| Compound | Space group | Theory | Hole mass (in the ab plane) [m_e] |
|---|---|---|---|
| Sr6CoAs5 | P63/mcm | ML-DFT (r2SCAN) | 1.73 |
| CdRb2SnTe4 | I-42m | ML-r2SCAN+rVV10 | 0.77 |
| K2Na2HgP2 | R-3m | ML-r2SCAN+rVV10 | 2.12 |
| Ag4HfTe4 | I-42m | ML-r2SCAN+rVV10 | 0.91 |
| As2GaO8Y | P-3m1 | ML-r2SCAN+U | 2.84 |
| NaPdRhF6 | P42nm | ML-DFT (r2SCAN) | 14.3 |
| Ag3As3BaSr2 | P-6m2 | ML-r2SCAN+rVV10 | 0.159 |
| Br4ClInK4 | I4/m | ML-r2SCAN+rVV10 | 3.4 |